* amorphous SiO2/HfO2 stack with an oxide layer whose cations are 75% vanadium and 25% boron: ML-r²SCAN (remark: a learned potential made the glass; this method failed a lab check; the HfO2 is largely crystalline) threshold shift -0.206 V
* amorphous SiO2/HfO2 stack with an oxide layer whose cations are 75% carbon and 25% holmium: ML-r²SCAN (remark: a learned potential made the glass; this method failed a lab check; the HfO2 is largely crystalline) threshold shift -0.487 V